ML-HSE06+D3 predicts that ZrAlAgSe4 (space group R-3m) has a predicted band gap of 0.8 eV.
ML-r2SCAN+rVV10 predicts that sulvanite-type Cu3VSe4(110) on rhombohedral Bi4Te3(10-14) (remark: this method failed a lab check) has a work of separation of 0.6 J/m².
ML-HSE06+D3 predicts that SrBiCuS3 (space group P21/m) has a predicted band gap of 1.8 eV.
ML-r2SCAN+rVV10 gives the P2S3 (001) surface (space group C2/m) (from the bulk band edges) an ionization potential of 5.5 eV.
ML-r2SCAN and r2SCAN+rVV10 predicts that Rb2PtBr6 (space group Fm-3m) has a static dielectric constant of 6.0.
ML-r2SCAN+rVV10 predicts that 54Lu2O3-46Y2O3 glass (mol%) (remark: a learned potential made the glass) has a formation energy of -3.7 eV/atom.
ML-HSE06+SOC predicts that Ge/Al0.4375Ga0.5625As (substrate: InP(110)) (remark: this method failed a lab check) has an electron barrier from the first layer into the second of 0.5 eV.
ML-HSE06+D3 gives a V_S^0 center in NiMoS4 (space group R-3m) (sulfur-rich environment) a formation energy of 1.8 eV.
ML-r2SCAN meta-GGA predicts that Cu3MnO8 (space group R-3m) has a formation energy of -0.7 eV/atom.
ML-r2SCAN meta-GGA predicts that amorphous SiO2/HfO2 with a mixed-oxide dipole layer (50% La, 50% Ra) (remark: a learned potential made the glass; this method failed a lab check; the HfO2 is largely crystalline) has a threshold shift of -0.92 V.
ML-r2SCAN meta-GGA gives the Mo3Se4 (11-20) surface (space group P6_3/m) an adsorption energy of NH3 by r2SCAN of -1.2 eV.
ML-r2SCAN with HSE06 band edges predicts that PdCu on a CdSe(000-1) substrate (remark: this method failed a lab check) has an electron barrier of 0.1 eV.